A fitted model's guesses (not calculations).

When amorphous Mg57Ti43 oxide is calculated with ML-r²SCAN+rVV10 (remark: a learned potential made the glass), the energy of formation is -3.15 eV/atom.